Estimated by a model fitted to DFT

Ibam Ti6Ge5(110)/Fm-3m Ag(111) junction by surrogate r2SCAN+rVV10 -> ideal work of separation 2.3 J m⁻²
P21/m V2O5(001)/P-3m1 SrMg2N2(0001) junction by surrogate r2SCAN+rVV10 -> ideal work of separation 1.3 J m⁻²
P63/mmc Ru(10-10) on R-3m SrCN2(11-20) by surrogate r2SCAN+rVV10 (remark: this method failed a lab check: work of separation) -> ideal work of separation 1.3 J m⁻²
Fm-3m HoS(100)/I41/amd TaBO4(110) junction by surrogate r2SCAN+rVV10 (remark: this method failed a lab check: work of separation) -> ideal work of separation 1.2 J m⁻²
Pm-3m Ni3Si(100)/R-3c LaCuO3(01-12) junction by surrogate r2SCAN+rVV10 -> ideal work of separation 3.9 J m⁻²
Fd-3m Bi2Ir2O7(110) on P213 CoSi(110) by surrogate r2SCAN+rVV10 -> ideal work of separation 2.3 J m⁻²
Pm-3m TiTc(100)/Pn-3m SiC2N4(100) junction by surrogate r2SCAN+rVV10 (remark: this method failed a lab check: work of separation) -> ideal work of separation 2.1 J m⁻²
I-4 Cu2ZnSnSe4(100)/P4mm BaTiO3(100) junction by surrogate r2SCAN+rVV10 -> ideal work of separation 0.4 J m⁻²
Pnma Ca2Ge(001)/I-42d SiO2(100) junction by surrogate r2SCAN+rVV10 -> ideal work of separation 3.1 J m⁻²
Cmcm V2B3(010)/I-42m V3S(100) junction by surrogate r2SCAN+rVV10 -> ideal work of separation 4.5 J m⁻²
P63/mmc BaNiO3(11-20)/P42/ncm AuI(001) junction by surrogate r2SCAN+rVV10 -> ideal work of separation 0.4 J m⁻²
Pm-3m LaSn3(100)/Fm-3m CaSe(100) junction by surrogate r2SCAN+rVV10 (remark: this method failed a lab check: work of separation) -> ideal work of separation 0.7 J m⁻²
P63/mmc Pt2B(0001)/Pnma NiSi(111) junction by surrogate r2SCAN+rVV10 -> ideal work of separation 3.6 J m⁻²
P4/mmm MnPt(110)/P63/mmc Be(0001) junction by surrogate r2SCAN+rVV10 -> ideal work of separation 3.8 J m⁻²
P212121 Ag2SiO3(001)/P63/m LaBr3(11-20) junction by surrogate r2SCAN+rVV10 -> ideal work of separation 0.8 J m⁻²
Pa-3 PdSb2(110) on I-42d AgAlSe2(101) by surrogate r2SCAN+rVV10 (remark: this method failed a lab check: work of separation) -> ideal work of separation 1 J m⁻²